Values estimated by a neural network

## C2H12Fe2N2O10As2 (space group P2_1/c)
ML-r2SCAN+U+rVV10 results
elastic constant C33: 89 GPa